cubic AlFeHfRh (F4̄3m, #216) by ML-r2SCAN meta-GGA -> static dielectric constant ε_0 49
amorphous arsenic-antimony-selenium (49 at.% As, 10 at.% Sb and 41 at.% Se) by ML-HSE06 hybrid DFT (remark: a learned potential made the glass) -> predicted band gap (tail states excluded) 1.9 eV
hexagonal As₃GaSc₄(112̄8) slab (P6₃/mmc, #194) by ML-r²SCAN+rVV10 -> work function Φ 3.8 eV
a-Tm₀.₅Si₀.₅O₀.₃₉N₀.₉₁ in contact with Ga₂AsSb by ML-r²SCAN with hybrid band edges (remark: a learned potential made the glass; this method failed a lab check; 4f levels left out) -> electron barrier height 2.2 eV
triclinic AuF₈Mn₂Tl (P1̄, #2) by ML-HSE06 hybrid DFT -> predicted bandgap energy 1.3 eV
tetragonal O₄ScTa (I4₁md, #109) by ML-r2SCAN meta-GGA -> effective mass of holes 2.1 m0
ScN(100) (Fm3̄m) on a SiO₂(101) (P4₁2₁2) substrate by ML-r²SCAN+rVV10 (remark: this method failed a lab check) -> work of separation 1.9 J m-2
monoclinic Al₈BC₅ (Cm, #8) by ML-r²SCAN+rVV10 -> bulk elastic modulus 152 GPa
CsHfReN4 (R-3m), (0001) surface by ML-r²SCAN+rVV10 -> ionization potential 3.7 eV
triclinic Li₃MgNbO₅(101) slab (P1̄, #2) by ML-r2SCAN meta-GGA -> ionization potential 5.9 eV
I-4 Zr3Te(110) on P-3m1 Ti2O(0001), fit 2 by ML-r²SCAN+rVV10 (remark: this method failed a lab check) -> work of separation 3.7 J m-2
amorphous Ta₁₉.₈Zr₁₀.₂O₇₀ by ML-r²SCAN+rVV10 (remark: a learned potential made the glass) -> formation energy -3.2 eV per atom